MgRuSb (Pnma, #62) | ML-DFT (r2SCAN) | mean sound speed 2.7 km/s